# Estimates from a network trained on simulations for real and hypothetical materials (not simulated directly)

Crystal, Theory, Remark, Result
β-Al0.75In0.5Ga0.75O3–β-Al0.25In0.5Ga1.25O3 heterointerface (substrate: β-Al1.5Ga0.5O3(001)), an ML model of a dielectric-dependent hybrid+SOC, this method failed a lab check, conduction band offset of β-Al0.25In0.5Ga1.25O3 with respect to β-Al0.75In0.5Ga0.75O3 -0.2 eV
P4/nmm Ta2Se (001)/Pm-3m Ti3AlN (100), ML-r²SCAN+rVV10, this method failed a lab check, ideal work of separation 1.3 J/m^2